trigonal Ru10HfSb5 in P-3m1
functional: ML-r²SCAN
ΔEf with SOC: -0.09 eV atom⁻¹

rhombohedral La3Ac4Po8 in R-3m
functional: ML-r²SCAN+rVV10
ΔEf with SOC: -1.47 eV atom⁻¹